| Crystal | Space group | Method | B/G |
|---|---|---|---|
| Al2 La1 Mg1 Pd4 | R$\bar{3}$m | ML-DFT-r2SCAN | 3.17 |